amorphous Na66Lu21La13 oxide by ML-r²SCAN (remark: a learned potential made the glass) → low-frequency dielectric constant 12.5